# Values estimated by a neural network for real and hypothetical materials (not first-principles results)

Q: What does ML-r2SCAN+rVV10 with HSE06 band edges give for the Sb_W defect in Na9Y3InSbW3S22 (space group P-4) (remark: further charges may be stable)?
A: The (+/0) defect level above the top of the valence band is 0.84 eV.

Task: estimate the ML-r2SCAN+rVV10 with HSE06 band edges result for zinc(0001) on a zinc tungstate (010) (wolframite type) substrate.
Answer: φ_Bn 0.51 eV